the potassium hexafluorosilicate (111) (Fm-3m)/strontium zirconate (001) (Pnma) heterointerface was studied in ML-r²SCAN+rVV10 with HSE06 band edges, where its band offset VBM(K2SiF6) − VBM(SrZrO3) equals -4.10 eV. Within ML-r²SCAN+rVV10 with HSE06 band edges, the lead fluoride (110) (Fm-3m)/zirconium triselenide (001) (P2_1/m) heterointerface is found to have a band offset VBM(PbF2) − VBM(ZrSe3) of -1.30 eV. Within ML-r²SCAN+rVV10 with HSE06 band edges, the beryllium telluride (110) (F-43m)/Sb2Te2Se(0001) (R-3m) heterointerface is found to have a band offset VBM(BeTe) − VBM(Sb2Te2Se) of -0.76 eV. the cadmium fluoride (110) (Fm-3m)/magnesium germanide (110) (Fm-3m) heterointerface was studied in ML-r²SCAN+rVV10 with HSE06 band edges, where its band offset VBM(CdF2) − VBM(Mg2Ge) equals -5.18 eV. the boron nitride (0001) (P6_3/mmc)/scandium oxysulfide (0001) (P6_3/mmc) heterointerface was studied in ML-r²SCAN+rVV10 with HSE06 band edges, where its band offset VBM(BN) − VBM(Sc2O2S) equals -0.68 eV. F-43m CdTe(100) on P63/mmc BaAgSb(10-12) was studied in ML-r²SCAN+rVV10 with HSE06 band edges, where its band offset VBM(CdTe) − VBM(BaAgSb) equals -1.25 eV. F-43m CuI(110) on P41212 TeO2(101) was studied in ML-r²SCAN+rVV10 with HSE06 band edges, where its band offset VBM(CuI) − VBM(TeO2) equals 2.23 eV. Within ML-r²SCAN+rVV10 with HSE06 band edges, the Ba3Nb2O8(01-15) (R-3m)/antimony telluride (0001) (R-3m) heterointerface is found to have a band offset VBM(Ba3Nb2O8) − VBM(Sb2Te3) of -2.74 eV. Within ML-r²SCAN+rVV10 with HSE06 band edges, the Cu2ZnSiTe4(110) (I-42m)/cuprous oxide (111) (Pn-3m) heterointerface, fit 2 is found to have a band offset VBM(Cu2ZnSiTe4) − VBM(Cu2O) of 0.50 eV. Within ML-r²SCAN+rVV10 with HSE06 band edges, the copper indium telluride (001) (I-42d)/arsenic trisulfide (010) (P2_1/c) heterointerface is found to have a band offset VBM(CuInTe2) − VBM(As2S3) of 1.10 eV. Within ML-r²SCAN+rVV10 with HSE06 band edges, the yttrium fluorosulfide (0001) (P6_3/mmc)/scandium vanadate (100) (I4_1/amd) heterointerface is found to have a band offset VBM(YSF) − VBM(ScVO4) of 1.98 eV. the strontium nitride iodide (10-14) (R-3m)/KSmS2(0001) (R-3m) heterointerface was studied in ML-r²SCAN+rVV10 with HSE06 band edges (remark: 4f levels left out), where its band offset VBM(Sr2NI) − VBM(KSmS2) equals -0.18 eV. the SrMg2Sb2(10-11) (P-3m1)/La2TiO5(001) (Pnma) heterointerface was studied in ML-r²SCAN+rVV10 with HSE06 band edges, where its band offset VBM(SrMg2Sb2) − VBM(La2TiO5) equals 3.62 eV. the cesium hydride (100) (Fm-3m)/copper aluminum disulfide (101) (I-42d) heterointerface was studied in ML-r²SCAN+rVV10 with HSE06 band edges, where its band offset VBM(CsH) − VBM(CuAlS2) equals 1.57 eV. the copper(I) bromide (110) (F-43m)/alumina(0001) (R-3c) heterointerface, fit 2 was studied in ML-r²SCAN+rVV10 with HSE06 band edges, where its band offset VBM(CuBr) − VBM(Al2O3) equals 2.35 eV. Within ML-r²SCAN+rVV10 with HSE06 band edges, P-31m CaSb2O6(10-12) on I41/a SrZnF4(001) is found to have a band offset VBM(CaSb2O6) − VBM(SrZnF4) of 1.50 eV. the silver phosphate (110) (P-43n)/strontium disulfide (112) (I4/mcm) heterointerface was studied in ML-r²SCAN+rVV10 with HSE06 band edges, where its band offset VBM(Ag3PO4) − VBM(SrS2) equals -1.33 eV. Within ML-r²SCAN+rVV10 with HSE06 band edges, the lithium iodide (111) (Fm-3m)/tantalum pentoxide (100) (C2/c) heterointerface is found to have a band offset VBM(LiI) − VBM(Ta2O5) of 3.03 eV. Im-3 IrAs3(110) on F-43m InP(111)A, fit 2 was studied in ML-r²SCAN+rVV10 with HSE06 band edges, where its band offset VBM(IrAs3) − VBM(InP) equals 1.21 eV. Within ML-r²SCAN+rVV10 with HSE06 band edges, the XeIF7(110) (I4/m)/germanium(100) (Fd-3m) heterointerface, fit 3 is found to have a band offset VBM(XeIF7) − VBM(Ge) of -3.14 eV. Within ML-r²SCAN+rVV10 with HSE06 band edges, the manganese titanate (01-12) (R-3)/Ba2ZrO4(001) (I4/mmm) heterointerface is found to have a band offset VBM(MnTiO3) − VBM(Ba2ZrO4) of 1.47 eV. Within ML-r²SCAN+rVV10 with HSE06 band edges, the potassium tantalate (100) (Pm-3m)/strontium pyroniobate (010) (Cmc2_1) heterointerface is found to have a band offset VBM(KTaO3) − VBM(Sr2Nb2O7) of 0.70 eV. Within ML-r²SCAN+rVV10 with HSE06 band edges, the molybdenum disulfide (0001) (P6_3/mmc)/boron phosphide (111)B (F-43m) heterointerface is found to have a band offset VBM(MoS2) − VBM(BP) of 0.06 eV. Within ML-r²SCAN+rVV10 with HSE06 band edges, the tin monoxide (001) (P4/nmm)/nickel oxide (100) (Fm-3m) heterointerface is found to have a band offset VBM(SnO) − VBM(NiO) of 1.25 eV.